# Estimates from a network trained on simulations for possibly hypothetical materials

compound & functional & remark & result \\
\hline
ZrIr3(100) [Pm-3m]/CoSi2(110) [Fm-3m], fit 2 & ML-r2SCAN+rVV10 & this method failed a lab check & ideal work of separation 5.32 J/m2 \\
Al(111) [Fm-3m]/Sb2S3(101) [Pnma], fit 2 & ML-r2SCAN+rVV10 with HSE06 band edges & this method failed a lab check & electron injection barrier 0.51 eV \\